Within ML-r2SCAN, Y16Mg4Ag3AuSe8 (P1, #1) is found to have a ħω_p of 1.78 eV.
Ba3Zn2 (P4/mmm, #123) was studied in ML-r2SCAN, where its ħω_p equals 3.22 eV.
Within ML-r2SCAN, Y8Sc7TiAg4 (C2/m, #12) is found to have a ħω_p of 1.36 eV.
Within ML-r2SCAN, La16Ag7Sn7AsPt8 (I212121) is found to have a ħω_p of 1.51 eV.
PdGeTe4 (P2/m) was studied in ML-r2SCAN, where its ħω_p equals 5.05 eV.
Within ML-r2SCAN, Hf2RhSi2 (P-3m1, #164) is found to have a ħω_p of 3.55 eV.
Within ML-r2SCAN+rVV10, La8BaAs5 (I-4) is found to have a ħω_p of 1.66 eV.
Within ML-r2SCAN, Hf2Ti3P2 (C2/m, #12) is found to have a ħω_p of 2.44 eV.